ML-r²SCAN gives Ni₄PdTi₅ (No. 123) (remark: probably metallic, and in good metals electrons carry most of the heat) a minimal lattice thermal conductivity (k_min) of 1.1 W m⁻¹ K⁻¹.
ML-r2SCAN+rVV10 gives Cs₂H₁₂N₆O₇Pt₃S (No. 15) a minimal lattice thermal conductivity (k_min) of 0.61 W m⁻¹ K⁻¹.
ML-r²SCAN gives Tc3RhB4 (Pmm2) (remark: probably metallic, and in good metals electrons carry most of the heat) a minimal lattice thermal conductivity (k_min) of 2.0 W m⁻¹ K⁻¹.
ML-r2SCAN+rVV10 gives Al₃Au₃Ca₂NbSnSr₂ (No. 160) (remark: probably metallic, and in good metals electrons carry most of the heat) a minimal lattice thermal conductivity (k_min) of 0.54 W m⁻¹ K⁻¹.